At the ML-r²SCAN level, Sr2GeO4 [P21/c] shows a static permittivity of 12.2.

According to ML-r²SCAN, Ga6Ir7Sc4 [Im-3m, No. 229] has a plasma frequency of 2.80 eV.